Estimates, from a fitted model

Columns: ML-estimated lattice parameter [nm]; ML-estimated thermal conductivity [W/(m K)]
Sr5Ta2I2O9 (No. 194) = 0.5272, 1.63
ZnSe0.9S0.1 (No. 186) = 0.4162, 5.3
aluminum cobalt carbide AlCo3C (No. 221) = 0.3592, 19.5
Cu3As0.9Sn0.1Se4 (I-42m) = 0.5667, 2.49
Cl7O7Re3 (No. 159) = 0.806, 1.57
Ca3.4Dy0.6Bi3 intermetallic (No. 220) = 0.972, 0.96
NaBi0.96TePb0.04O (No. 129) = 0.4390, 0.87
Zn5P3F (No. 193) = 0.713, 2.10
Eu5Cu3 intermetallic (No. 140) = 0.791, 4.29
ScAs3O9 (No. 220) = 0.922, 4.54
KNi2Sn9 intermetallic (No. 191) = 0.887, 18.1
ZrB (P63/mmc) = 0.3379, 40.5
In3P (I-4) = 0.829, 12.3
TbP0.94As0.06 (No. 225) = 0.5834, 5.2
manganese terbium germanide MnTbGe3 (No. 194) = 0.5847, 6.6
scandium mercury selenide Sc2HgSe4 (No. 227) = 1.099, 1.36
bismuth gold bromide Bi4Au4Br3 (No. 121) = 0.754, 6.3
GdIn2IO4 (No. 123) = 0.4193, 2.30
V2Pd2GaSb (I-42d) = 0.660, 3.36
strontium europium thulium oxide Sr3EuTmO6 (No. 167) = 0.809, 2.16
CeMgTa intermetallic (No. 189) = 0.744, 4.74
barium gadolinium nitride Ba6GdN5 (No. 193) = 0.804, 1.17
Ti3P2Ge3O12 (No. 230) = 0.993, 2.93
TaSn3 (I4/mmm) = 0.5440, 10.0